Estimates, from a fitted model

The ML-estimated thermal conductivity κ of Cu<sub>3</sub>NbS<sub>3.79</sub>Se<sub>0.21</sub> has a value of 3.63 W m⁻¹ K⁻¹.

The ML-estimated band gap of AlGa(PS3)2 has a value of 3.15 eV.

The ML-estimated Debye temperature of BaCuSb has a value of 240 K.

The ML-estimated bulk modulus of IrMnSi has a value of 165 GPa.

The ML-estimated Debye temperature of Na<sub>1.2</sub>Al<sub>0.98</sub>Si<sub>0.8</sub>Ga<sub>0.014</sub> (P4/nmm, #129) has a value of 370 K.

The ML-estimated volume per atom of CeZnWO<sub>6</sub> has a value of 12.56 Å³/atom.

The ML-estimated polycrystalline shear modulus of Na<sub>6</sub>Al<sub>2</sub>CuBr<sub>14</sub> has a value of 5.8 GPa.

The ML-estimated Debye temperature of MgTiNi<sub>0.4</sub>Rh<sub>1.6</sub>Sb<sub>2</sub> has a value of 170 K.

The ML-estimated band gap of Li2MgSnSe4 has a value of 2.30 eV.

The ML-estimated volume per atom of Ba<sub>5</sub>Sn<sub>2</sub>P<sub>6</sub> has a value of 30.6 Å³/atom.

The ML-estimated in-plane lattice constant of YScS<sub>2</sub>O (P4/nmm, #129) has a value of 3.586 Å.

The ML-estimated phononic thermal conductivity of RuGe2O has a value of 7.8 W/m·K.

The ML-estimated band gap of SeCl<sub>2</sub> (selenium dichloride) has a value of 2.72 eV.

The ML-estimated volume per atom of O<sub>0.2</sub>S<sub>0.8</sub> (Cmce, #64) has a value of 24.4 Å³/atom.

The ML-estimated band gap of Li0.675Cu0.075Ag0.2InTe2 has a value of 1.53 eV.

The ML-estimated bulk modulus of Mo<sub>2</sub>S has a value of 488 GPa.